Estimated by a model fitted to DFT

- wurtzite GaN (P63mc), Ag on Ga's site next to Mg on Ga's site: ML-estimated HSE06 (remark: shallow levels aren't counted) (-/0) thermodynamic transition level above the valence band edge 0.58 eV
- polar orthorhombic hafnium oxide (Pca21), complex formed by the C interstitial and the Li interstitial: surrogate HSE06 (remark: shallow levels aren't counted) (-/+) thermodynamic transition level above the valence band edge 3.5 eV
- 4H-silicon carbide (P63mc), complex formed by an Ag substitutional on Si and a F substitutional on C: estimated HSE06 (remark: shallow levels aren't counted) (2-/-) thermodynamic transition level above the valence band edge 2.36 eV